Machine-learning estimates, not calculations

Task: estimate the ML-HSE06 result for a complex of a Mg_Al substitution and Ti on the Al site in θ-Al2O3.
Answer: binding energy (positive if they attract) (Mg_Al(-1) + Ti_Al(-1) → Mg_Al–Ti_Al(-2)) -0.43 eV

Task: estimate the ML-predicted r2SCAN result for interstitially diffusing In with charge +3 in CaF2 (Fm-3m) (fluorite-type).
Answer: activation energy for migration 2.26 eV

Q: What does estimated HSE06 give for a nearest-neighbor pair of Ga replacing a Si atom and Bi at a C site in 3C-SiC (F-43m)?
A: The complex binding energy for total charge +1 is 1.27 eV.

Task: estimate the ML-predicted HSE06 result for the Be_Hf-Ta_Hf complex in polar orthorhombic HfO2 (remark: shallow levels aren't counted).
Answer: transition level above valence band (-5/-6) 5.84 eV

Q: What does ML-estimated HSE06 give for a nearest-neighbor pair of substitutional molybdenum on the aluminum sublattice and magnesium at an aluminum site in wurtzite AlN (P63mc)?
A: The binding energy for Mg_Al(-1) + Mo_Al(+1) → Mg_Al–Mo_Al(0) is 0.59 eV.

Q: What does ML-r2SCAN give for interstitial Hf, q = +2 in YF3 (Pnma) (orthorhombic)?
A: The activation energy for migration is 1.77 eV.

Task: estimate the ML-estimated HSE06 result for the Al_In-Al_In pair in InGaZnO4 (P2/m) (an ordered alloy).
Answer: binding energy (positive if they attract) (Al_In(0) + Al_In(0) → Al_In–Al_In(0)) -0.11 eV

Task: estimate the ML-r2SCAN result for C migration by the interstitial mechanism in GeO2 (P42/mnm) (rutile, charge +4).
Answer: kinetic barrier to long-range diffusion 1.29 eV

Q: What does surrogate HSE06 give for the 1NN complex of an extra N atom between lattice sites with Ca at a site normally held by Ti in anatase TiO2 (remark: shallow levels aren't counted)?
A: The E(0/-1) − E_VBM is 2.39 eV.

Q: What does surrogate HSE06 give for substitutional Mo on the B site next to O substituting for N in bulk hexagonal BN?
A: The equilibrium binding energy at mid-gap is 0.88 eV.

Q: What does ML-HSE06 give for Be on Zn's site next to Ga on Zn's site in wurtzite ZnO?
A: The Fermi-level-dependent binding energy at the conduction band's bottom is -0.01 eV.

Q: What does estimated HSE06 give for Sc at a Si site beside Ga on the O site in HfSiO4 (I41/amd)?
A: The binding energy (Fermi level at mid-gap) is 0.97 eV.